Surrogate-model predictions

surrogate r²SCAN+rVV10 gives Pm-3m HoTl(111) on P4/mmm CoPt(101) a work of separation of 3.3 J/m².

surrogate r²SCAN+rVV10 gives Cu2SnTe3 (101) on Bi2Se3 (0001) (remark: this method failed a lab check: work of separation) a work of separation of 0.4 J/m².

surrogate r²SCAN+rVV10 predicts that PrN (100) on rhombohedral Ga2O3 (01-12) has a work of separation of 2.4 J/m².

surrogate r²SCAN+rVV10 predicts that Pm-3n Nb3Te(111) on Fm-3m NiSi2(111) has a work of separation of 3.4 J/m².

surrogate r²SCAN+rVV10 predicts that CrGeTe3 (0001) on CeO2 (111) has a work of separation of 0.4 J/m².

surrogate r²SCAN+rVV10 gives Y2BiO2 (101) on tetragonal BaTiO3 (210) (remark: this method failed a lab check: work of separation) a work of separation of 1.7 J/m².

surrogate r²SCAN+rVV10 gives PaAs2 (001) on BaZnOS (010) (remark: this method failed a lab check: work of separation) a work of separation of 0.8 J/m².

surrogate r²SCAN+rVV10 predicts that P63/mmc Mg(0001) on R-3 Ba2BiSbO6(10-11) (remark: this method failed a lab check: work of separation) has a work of separation of 1.1 J/m².

surrogate r²SCAN+rVV10 gives β-W (100) on NaInS2 (10-14) (remark: this method failed a lab check: work of separation) a work of separation of 2 J/m².

surrogate r²SCAN+rVV10 predicts that Co2MnSi (110) on PtSn (10-11) has a work of separation of 2.9 J/m².

surrogate r²SCAN+rVV10 gives Cr5B3 (112) on K (111) a work of separation of 1.5 J/m².

surrogate r²SCAN+rVV10 predicts that Hf2Si (101) on α-W (110) has a work of separation of 4.2 J/m².